{"compound": "Fd-3m Si(111) on I-42m Cu2ZnGeSe4(001)", "method": "ML-r²SCAN+rVV10", "remark": "this method failed a lab check", "interface separation energy [J m⁻²]": 1.4}
{"compound": "β-Ag2MoO4(110)/hexagonal AlN(10-10)", "method": "ML-r²SCAN+rVV10", "remark": "this method failed a lab check", "interface separation energy [J m⁻²]": 2.0}
{"compound": "orthorhombic Cu3Ge(001)/cubic ScAs(100)", "method": "ML-r²SCAN+rVV10", "remark": "this method failed a lab check", "interface separation energy [J m⁻²]": 1.3}
{"compound": "bcc Na(110)/tetragonal CuAl2(110), coincidence cell 3", "method": "ML-r²SCAN+rVV10", "remark": "this method failed a lab check", "interface separation energy [J m⁻²]": 1.2}
{"compound": "monoclinic Pd7Se2(001)/L12 CuAu3(100), coincidence cell 2", "method": "ML-r²SCAN+rVV10", "remark": "this method failed a lab check", "interface separation energy [J m⁻²]": 2.7}
{"compound": "Fm-3m KF(100) on P4132 Ta3Al2C(100)", "method": "ML-r²SCAN+rVV10", "remark": "this method failed a lab check", "interface separation energy [J m⁻²]": 1.1}
{"compound": "Im-3m Li(100) on P63mc GaN(11-20)", "method": "ML-r²SCAN+rVV10", "remark": "this method failed a lab check", "interface separation energy [J m⁻²]": 2.0}
{"compound": "P63mc ZnO(0001)B on C2/c Ta2O5(100)", "method": "ML-r²SCAN+rVV10", "remark": "this method failed a lab check", "interface separation energy [J m⁻²]": 2.0}
{"compound": "β′-TaRu(101)/orthorhombic InS(100)", "method": "ML-r²SCAN+rVV10", "remark": "this method failed a lab check", "interface separation energy [J m⁻²]": 2.3}
{"compound": "orthorhombic AuSn4(010)/413 MAX phase AlTi4N3(0001)", "method": "ML-r²SCAN+rVV10", "remark": "this method failed a lab check", "interface separation energy [J m⁻²]": 3.1}
{"compound": "tetragonal BiOCl(001)/orthorhombic BaNb2O6(021)", "method": "ML-r²SCAN+rVV10", "remark": "this method failed a lab check", "interface separation energy [J m⁻²]": 0.3}
{"compound": "Pnma NaMgF3(010) on Fd-3m Ca2Nb2O7(110)", "method": "ML-r²SCAN+rVV10", "remark": "this method failed a lab check", "interface separation energy [J m⁻²]": 0.8}
{"compound": "TiO2(110) (P4_2/mnm)/RbAlGe(110) (F-43m)", "method": "ML-r²SCAN+rVV10", "remark": "this method failed a lab check", "interface separation energy [J m⁻²]": 1.1}
{"compound": "cubic BaSnO3(100)/tetragonal Pb2ZrTiO6(110) [perovskite (100)]", "method": "ML-r²SCAN+rVV10", "remark": "this method failed a lab check", "interface separation energy [J m⁻²]": 2.8}
{"compound": "orthorhombic BaTiO3(100)/PbFCl-type LaSF(001), coincidence cell 2", "method": "ML-r²SCAN+rVV10", "remark": "this method failed a lab check", "interface separation energy [J m⁻²]": 0.9}
{"compound": "Cmcm HfGe2(010) on Fm-3m MgS(100)", "method": "ML-r²SCAN+rVV10", "remark": "this method failed a lab check", "interface separation energy [J m⁻²]": 1.0}
{"compound": "monoclinic LaTaO4(100)/rhombohedral Ga2O3(01-12)", "method": "ML-r²SCAN+rVV10", "remark": "this method failed a lab check", "interface separation energy [J m⁻²]": 1.5}
{"compound": "cubic TiRu(110)/tetragonal Mo5Si3(101)", "method": "ML-r²SCAN+rVV10", "remark": "this method failed a lab check", "interface separation energy [J m⁻²]": 4.7}
{"compound": "I41/amd YSi2(001) on Pnnm CaCl2(010)", "method": "ML-r²SCAN+rVV10", "remark": "this method failed a lab check", "interface separation energy [J m⁻²]": 0.3}
{"compound": "fcc Al(100)/rock-salt ThP(100)", "method": "ML-r²SCAN+rVV10", "remark": "this method failed a lab check", "interface separation energy [J m⁻²]": 1.5}
{"compound": "P4/mmm SrNb4O6(001) on Fd-3m ZnAl2O4(111)", "method": "ML-r²SCAN+rVV10", "remark": "this method failed a lab check", "interface separation energy [J m⁻²]": 2.6}
{"compound": "tetragonal HgI2(001)/orthorhombic FeSe2(001)", "method": "ML-r²SCAN+rVV10", "remark": "this method failed a lab check", "interface separation energy [J m⁻²]": 0.4}
{"compound": "P63/mmc Zr(0001) on R-3 SbI3(0001)", "method": "ML-r²SCAN+rVV10", "remark": "this method failed a lab check", "interface separation energy [J m⁻²]": 1.9}
{"compound": "hexagonal AuSn(10-11)/tetragonal BiOBr(001)", "method": "ML-r²SCAN+rVV10", "remark": "this method failed a lab check", "interface separation energy [J m⁻²]": 0.3}